crystal & space group & system & functional & remark & result \\
\hline
Sn$_3$CuLi$_2$Rb$_6$Br$_{22}$ & P$\bar{1}$, No. 2 & - & ML-r2SCAN and r2SCAN+rVV10 & - & static ε$_r$ 7.4 \\
Nb$_4$Hf$_3$Ca$_5$O$_{22}$ & P$\bar{1}$, No. 2 & - & ML-r2SCAN meta-GGA & without LO-TO splitting & maximum zone-center phonon frequency (no LO-TO splitting) 889 cm-1 \\
Ga$_2$NbO$_3$ (001) surface & P4/mmm, No. 123 & - & an ML model of the study of adsorption in HSE06+D4 (starting from r2SCAN's structures) & - & O adsorption energy (HSE06+D4) 0.23 eV \\
Fm-3m Pd(100) on Ama2 Sr2GeSe4(010) & - & - & ML-r2SCAN+rVV10 with HSE06 band edges & this method failed a lab check & n-type Schottky barrier height 0.90 eV \\
Al$_5$U$_3$ & P$\bar{6}$2m, No. 189 & - & ML-r2SCAN meta-GGA & - & elastic shear modulus 47.7 GPa \\
trigonal GeO$_2$(01$\bar{1}$1) contacted by orthorhombic FeAl$_6$(001), lattice match 2 & - & - & ML-r2SCAN+rVV10 with HSE06 band edges & this method failed a lab check & n-type Schottky barrier height 0.35 eV \\
melt-quenched amorphous SiO$_2$–P$_2$O$_5$–CaO–La$_2$O$_3$ (57.3 mol% SiO$_2$, 14.6 mol% P$_2$O$_5$, 20.7 mol% CaO, 7.3 mol% La$_2$O$_3$) & - & - & ML-r2SCAN with HSE06's shift & a learned potential made the glass; this method failed a lab check & predicted Tauc optical gap 6.79 eV \\
Fm-3m GeTe(110) on P2/c ScNbO4(010), fit 4 & - & - & ML-r2SCAN+rVV10 & this method failed a lab check & interfacial work of separation 0.38 J m⁻² \\
samarium oxycarbonate & Cmcm, No. 63 & - & ML-r2SCAN meta-GGA & - & ΔH$_f$ -3.02 eV/atom \\
V$_3$CaBa$_2$Rb$_3$S$_{12}$ & I$\bar{4}$2m, No. 121 & temperature: 300 K & ML-r2SCAN meta-GGA & - & κ$_{lat}$ without phonon-isotope scattering 0.46 W/(m K) \\
AgNaRbSb & P$\bar{1}$, No. 2 & - & ML-r2SCAN+rVV10 & - & effective mass of electrons 0.34 m₀ \\
Mo on amorphous ZrO2 with 7 O/nm² between them & - & - & ML-r2SCAN meta-GGA & a learned potential made the glass; this method failed a lab check & effective gate work function φ$_m$,eff 4.42 eV \\
GeIn$_{10}$Se$_{10}$S$_6$ & R3m, No. 160 & - & ML-DD-r2SCANH with spin-orbit coupling & - & predicted electronic band gap 1.13 eV \\
melt-quenched amorphous Te$_{54}$Al$_{27}$As$_{19}$ & - & - & ML-r2SCAN with HSE06's shift & a learned potential made the glass; this method failed a lab check & predicted Tauc optical gap 1.10 eV \\
I4/mcm Ba3TiS5(001) on C2/c CaAl4O7(100), fit 2 & - & - & ML-r2SCAN+rVV10 with HSE06 band edges & - & valence band offset E$_v$(Ba$_3$TiS$_5$) − E$_v$(CaAl$_4$O$_7$) 3.18 eV \\
NpAuTlS$_3$ & Cmcm, No. 63 & point defect S$_{\mathrm{Tl}}$ & ML-r2SCAN+rVV10 with HSE06 band edges & further charges may be stable & acceptor level (0/-) above E$_v$ 0.57 eV \\
SnSr$_2$BaGe$_2$ & C2, No. 5 & - & ML-r2SCAN meta-GGA & - & average linear thermal expansion coefficient at room temperature 15.9 ppm/K \\
SnCeS$_5$ & P3m1, No. 156 & - & ML-r2SCAN meta-GGA & - & ΔH$_f$ -0.97 eV/atom \\
Ga$_3$InZn$_{10}$O$_{16}$ (001) surface & P2/m, No. 10 & - & ML-r2SCAN meta-GGA & - & valence band maximum below the vacuum level 6.55 eV \\
Al4AsP3O16 & P21 & (101) surface & ML-r2SCAN meta-GGA & - & E$_{surf}$ 0.89 J m⁻² \\
melt-quenched amorphous HfO$_2$–La$_2$O$_3$–SiO$_2$ (66.3 mol% HfO$_2$, 14.3 mol% La$_2$O$_3$, 19.4 mol% SiO$_2$) & - & - & ML-r2SCAN with HSE06's shift & a learned potential made the glass; this method failed a lab check & predicted Tauc optical gap 5.70 eV \\
PbHf$_{0.25}$Sn$_{0.75}$O$_3$/Ba$_{0.5}$Sr$_{0.5}$Zr$_{0.75}$Sn$_{0.25}$O$_3$ heterojunction grown on KTaO$_3$(001) & - & - & an ML model of a dielectric-dependent hybrid with spin–orbit coupling & this method failed a lab check & valence band offset E$_v$(PbHf$_{0.25}$Sn$_{0.75}$O$_3$) − E$_v$(Ba$_{0.5}$Sr$_{0.5}$Zr$_{0.75}$Sn$_{0.25}$O$_3$) 1.03 eV \\
a-SiO$_2$/(Ti,Yb)O$_x$/a-HfO$_2$ (Ti:Yb = 75:25 in the interlayer) & - & - & ML-r2SCAN meta-GGA & a learned potential made the glass; this method failed a lab check; the HfO2 is largely crystalline & threshold voltage shift ΔV$_{th}$ -0.066 V \\
CoZr$_4$O$_4$·4H$_2$O & C2/c, No. 15 & - & ML-HSE06 hybrid DFT & - & predicted electronic band gap 1.98 eV \\
amorphous C84O16 at 2.910 g/cm³ & - & - & ML-r2SCAN+rVV10 & a learned potential made the glass & per-atom formation energy 0.26 eV/atom \\
Ta$_2$Mg$_4$O$_9$ & P$\bar{3}$c1, No. 165 & point defect Vac$_{\mathrm{O}}$ & ML-DD-RSH-CAM & further charges may be stable & donor level (+/0) above E$_v$ 5.03 eV \\
Nb$_2$Y$_2$O$_7$ & I4$_1$md, No. 109 & - & ML-r2SCAN meta-GGA & - & high-frequency dielectric constant ε$_∞$ (r2SCAN) 6.53 \\
YCaSb$_2$AsO$_{10}$ & P$\bar{1}$, No. 2 & - & ML-r2SCAN meta-GGA & - & effective mass of electrons 0.48 m₀ \\
Nb$_3$SBr$_7$ & P3m1, No. 156 & - & ML-r2SCAN+rVV10 & - & effective mass of holes 7.6 m₀ \\
Ta$_2$BiCrCa$_4$O$_{12}$ & P2$_1$, No. 4 & - & ML-r2SCAN meta-GGA & - & incompressibility 158 GPa \\
GeIr$_3$Te$_2$ & P$\bar{3}$m1, No. 164 & Te hopping between interstitial positions, path: the easiest & ML-r2SCAN on a learned potential's paths & - & migration energy 0.64 eV \\
ZrK$_2$Se$_3$ & C2/m, No. 12 & - & ML-r2SCAN meta-GGA & - & ε$_{inf}$ 5.68 \\